- cubic Cs2GdH6Tl (Fm-3m, no. 225): ML-r2SCAN+SOC energy separation of the spin-split valence bands 0.00 meV
- tetragonal BiCrO4 (I41md, no. 109): ML-hybrid DFT (HSE06) calculated density 7.66 g/cm³